Output of a DFT surrogate for materials that may not exist (not simulated directly).

ML-r²SCAN+rVV10 gives a (100)-oriented Cr1 S5 surface (P2/m) a surface energy γ of 0.2 J m⁻².